- Ni$_{14}$GaZn$_{3}$TaO$_{21}$ (Imm2, No. 44): ML-r²SCAN+U total magnon bandwidth W$_{mag}$ 104 meV
- nickel manganese sulfide (Ni$_{3}$MnS) (P2/m, No. 10): ML-r²SCAN+rVV10 cohesive energy 4.55 eV per atom
- AuIr3 (I4/mmm): ML-r2SCAN meta-GGA sound velocity v$_{T}$ (shear mode) 2.47 km s⁻¹
- lithium molybdenum nitride (Li$_{13}$Mo$_{11}$N$_{12}$) (Pmm2, No. 25): ML-r2SCAN meta-GGA N(E$_{F}$) 0.188 per eV per atom
- MgBaAsF (P4/nmm, No. 129): ML-r2SCAN meta-GGA band center of the strongest IR absorption 229 cm⁻¹
- potassium zinc hydride (KZnH$_{3}$) (P2/m, No. 10): ML-r2SCAN meta-GGA Frohlich constant for electrons 2.65
- cesium silver copper chloride (CsAgCu$_{2}$Cl$_{4}$) (I222, No. 23): ML-r²SCAN with spin–orbit coupling linear spin-splitting coefficient for holes 0.0829 eV Å
- Mo$_{2}$Pd$_{6}$Au intermetallic (C2/m, No. 12): ML-r2SCAN meta-GGA reflectivity for light of wavelength 550 nm 65.4 %
- SnBa$_{2}$SiP$_{4}$ (I$\bar{4}$, No. 82): ML-r2SCAN meta-GGA CB1–CB2 separation 0.28 eV
- Rb2LuInO4 (P-3m1): ML-r²SCAN shifted to the HSE06 gap predicted E$_{onset}$ − E$_{g}$ 0.216 eV
- hafnium rhodium germanide (HfRhGe) (Pnma, No. 62), (101) slab: ML-r2SCAN meta-GGA direction-averaged surface stress (tensile positive) 0.79 N/m
- La$_{5}$AlGaAu$_{5}$ intermetallic (Pc, No. 7): ML-r2SCAN meta-GGA imaginary part of the interband dielectric function at 0.75 eV 54
- calcium vanadium oxide (CaV$_{2}$O$_{4}$) (P$\bar{3}$1m, No. 162): ML-r2SCAN meta-GGA sound velocity v$_{T}$ (shear mode) 4.16 km s⁻¹
- Ce₂AuCs₃S₆ (C2/m): ML-r²SCAN with spin–orbit coupling r²SCAN energy gap with spin-orbit interaction 0.72 eV
- In$_{17}$O$_{21}$N$_{3}$ (P1, No. 1): ML-r2SCAN meta-GGA ionic part of the relative permittivity 7.7
- Zr$_{2}$GaIr$_{3}$ intermetallic (Immm, No. 71): ML-r2SCAN meta-GGA characteristic Debye temperature Θ 311 K
- GeC (P6$_{3}$mc, No. 186), C monovacancy (V$_{C}$), in the growth that favours it most: ML-r²SCAN with HSE06 band edges (remark: further charges may be stable) formation energy (charge +2, Fermi level at VBM) 1.41 eV
- Hg3Ti2O7 (I4/mmm): ML-r²SCAN with spin–orbit coupling r²SCAN energy gap with spin-orbit interaction 0.98 eV
- CuCrAs2S6 (P21/c): ML-r²SCAN+rVV10 predicted dE_g^dir/d ln V 0.16 eV
- nickel technetium oxide (NiTcO$_{3}$) (R3c, No. 161): ML-r²SCAN+U μ_0M_s 0.006 T
- CaSnB2Se6 (P1): ML-r2SCAN meta-GGA maximum e$_{33}$ over all directions 0.62 C/m²
- Ge$_{3}$NbSeS$_{7}$ (R3m, No. 160): ML-r²SCAN+rVV10 compressional wave velocity 3.96 km s⁻¹
- Ga$_{6}$H$_{8}$NiIN$_{2}$ (P2$_{1}$/c, No. 14): ML-HSE06 hybrid DFT predicted spin-orbit-corrected direct band-gap energy 1.93 eV
- Sc5P3N (P63/mcm): ML-r2SCAN meta-GGA imaginary part of the interband dielectric function at 1.25 eV 13.6